# Learned estimates of DFT results

According to ML-r²SCAN+rVV10 with HSE06 band edges, the antifluorite-structured sodium oxide (111)–tungsten(110) interface has an n-type Schottky barrier of 2.5 eV.
At the ML-r²SCAN+rVV10 level, Sn2Ge2SeS3 (space group Pm) shows a static dielectric constant of 27.
At the ML-r²SCAN+U level, a neutral O vacancy in Ca2GeO4 (space group Imma) (O-rich) shows a ΔEf of 5.1 eV.
At the ML-RPBE level, the (221) surface of YAl2Ge2Rh3 (space group Pm-3m) shows an Ead of H using RPBE of -0.3 eV.
At the ML-r²SCAN+U level, orthorhombic CaMnHfO₄ (space group Pnma) shows a modulus of rigidity of 63 GPa.
According to ML-r2SCAN meta-GGA, a Va(Ge)[0] center in triclinic Ni₈GeSi₇ (space group P1̄) (Ge-rich) has a ΔEf of 1.4 eV.
At the ML-HSE06 hybrid DFT level, the (001) surface of InZr2TiN5 (space group Pnma) (from the bulk band edges) shows an ionisation energy of 5.5 eV.
At the ML-HSE06+SOC level, GaAs₁₋ₓSbₓ (x = 0.1875)/In₀.₂₅Ga₀.₇₅As₀.₇₅Sb₀.₂₅ (substrate: AlP₀.₆₈₇₅Sb₀.₃₁₂₅(001)) (remark: this method failed a lab check) shows a conduction band offset Ec(In₀.₂₅Ga₀.₇₅As₀.₇₅Sb₀.₂₅) − Ec(GaAs₀.₈₁₂₅Sb₀.₁₈₇₅) of -0.1 eV.
At the ML-HSE06 hybrid DFT level, monoclinic La₂NbO₅ (space group C2/m) shows an estimated VBM–CBM gap of 1.6 eV.
At the ML-HSE06 hybrid DFT level, interstitial P in InP (space group F-43m) (remark: further charges may be stable) shows a (0/+1) donor level above the valence band of 0.8 eV.
At the ML model of a dielectric-dependent hybrid+SOC level, BiGaO₃/lead metastannate (substrate: SrTiO₃(001)) (remark: this method failed a lab check) shows a valence band offset Ev(BiGaO₃) − Ev(PbSnO₃) of 0.3 eV.
According to ML-r²SCAN+rVV10, a-SiKYOxNy (Si:K:Y = 79:12:9, O:N = 68:32) (remark: a learned potential made the glass) has a mass per unit volume of 2.8 g/cc.